Surrogate-model predictions for materials that may not exist (not calculations)

* LiAlCrCdO2F10 (C2): ML-HSE06 predicted band gap 2.78 eV
* C12H9F4NS (No. 2): ML-HSE06 predicted band gap 3.86 eV
* Sn4PoSe3 (Pm-3m): ML-HSE06 predicted band gap 0.00 eV
* Ag8Ru8O27 (No. 6): ML-HSE06 predicted band gap 0.00 eV
* SbAs (No. 62): ML-HSE06 predicted band gap 0.03 eV
* NiZrWN4 (I4/mcm): ML-GW (G₀W₀@r2SCAN) predicted band gap 0.91 eV
* TiLa4Ge (No. 12): ML-HSE06 predicted band gap 0.00 eV
* Sr2Ti2V4WMoO22 (No. 1): ML-GW (G₀W₀@r2SCAN) predicted band gap 4.05 eV
* Th(SeO4)2·9H2O (P21/m): ML-HSE06 predicted band gap 6.14 eV
* ScAl8In2F31 (No. 156): ML-HSE06 predicted band gap 4.47 eV
* Zr9Ti4Tl2Cr2O32 (No. 5): ML-HSE06 predicted band gap 3.16 eV
* Tl3BiI4Cl2 (No. 5): ML-HSE06 predicted band gap 2.69 eV